Properties predicted by machine learning for real and hypothetical materials (not calculations)

- triclinic ScIn3As12S24 (P-1): ML-r2SCAN and r2SCAN+rVV10 ε_s 25.6
- BiCd2O2(AsO4) (Cmc21): ML-DFT-HSE06 ε_s 14.1